Surrogate-model predictions for possibly hypothetical materials:

ML-DD-RSH-CAM with spin-orbit coupling run on K9La4VGaSe2S12 (Immm) finished: predicted electronic band gap = 2.9 eV
an ML model of a dielectric-dependent hybrid + SOC run on SrHf0.75Sn0.25O3/Ba0.5Pb0.5HfO3 on BaZr0.75Sn0.25O3(001) (remark: this method failed a lab check) finished: band offset VBM(SrHf0.75Sn0.25O3) − VBM(Ba0.5Pb0.5HfO3) = -0.8 eV
ML-r²SCAN+rVV10 run on amorphous Zr–La–O–N (33.5 at.% Zr, 2.9 at.% La, 48.4 at.% O and 15.3 at.% N) (remark: a learned potential made the glass) finished: mass density ρm = 5.6 g/cm³
an ML model of the study of adsorption in HSE06 (starting from r²SCAN's structures) run on W2MnB2(100) surface (P4/mbm) finished: E_ads(S) from HSE06 = -2.9 eV
ML-r²SCAN+U+rVV10 run on Ni(GaF4)F(210) surface (Pnma) finished: surface energy per unit area = 0.8 J/m²
ML-r²SCAN with HSE06 band edges run on Cd2GeSiP4 (I-4), V_P (remark: further charges may be stable) finished: E(0/1+) - E_VBM = 0.8 eV
ML-r²SCAN run on Sb/amorphous ZrO2 interface (remark: a learned potential made the glass; this method failed a lab check) finished: effective work function of the metal on the dielectric = 4.5 eV
ML-r²SCAN run on PrBO3 (Pna21) finished: hole effective mass mh* = 4 m_e
ML-r²SCAN run on SrCd(SeO3)2 (P21/c) finished: predicted electronic band gap = 4.4 eV
ML-r²SCAN run on Ru(Mo) alloy at 600 K finished: Gibbs energy of GB segregation = -0.2 eV
ML-r²SCAN+rVV10 run on Sc2WTe6O18 (P3c1) finished: CBM effective mass = 2.7 m_e
ML-r²SCAN+rVV10 run on Fe(110)/TiAl-terminated antiperovskite-type Ti3AlN(001) interface (remark: this method failed a lab check) finished: W_sep = 3.7 J/m²
ML-r²SCAN with hybrid band edges run on interface between amorphous B0.8Be0.2O1.4 and 4H-SiC (remark: a learned potential made the glass; this method failed a lab check) finished: ΔEc (B0.8Be0.2O1.4 relative to 4H-SiC) = 3.3 eV
ML-r²SCAN run on AlWO4F (C2/m) (remark: without LO-TO splitting) finished: ω_max(Γ) = 1058 1/cm
ML-HSE06 + SOC run on InAs/Al0.25Ga0.75As0.375Sb0.625 on GaSb(001) (remark: this method failed a lab check) finished: band offset VBM(InAs) − VBM(Al0.25Ga0.75As0.375Sb0.625) = -0.4 eV
an ML model of an optimally tuned hybrid with spin-orbit coupling run on BiNbO4 (bismuth niobate) (C2/c) finished: predicted electronic band gap = 3.7 eV
ML-r²SCAN+rVV10 run on Fr2TlScBr6 (R-3) finished: CBM effective mass = 2.4 m_e
ML-r²SCAN+rVV10 run on CdIn4As4Te (I-4) finished: shear modulus μ = 24 GPa
ML-DD-RSH-CAM run on CsBS2 (I-42d), V_S (remark: further charges may be stable) finished: E(1-/0) - E_VBM = 3.7 eV
ML-r²SCAN+rVV10 run on bcc Nb(110)/trigonal CaMg2N2(0001) junction (remark: this method failed a lab check) finished: W_sep = 1.5 J/m²
ML-r²SCAN run on ScPdGa (P-62m) finished: predicted electronic band gap = 0.0 eV
ML-r²SCAN run on SrCa5In6Fe12Co9 (Cmmm) finished: plasma energy ħω_p = 3.0 eV
ML-r²SCAN run on Al4SnSiAs4 (Pmn21) finished: average lattice thermal conductivity κL at 300 K without isotope scattering (Boltzmann transport equation, r2SCAN) = 46 W/m·K
ML-r²SCAN run on La5AuSi2 (I4/mcm), (101) surface finished: work function = 2.7 eV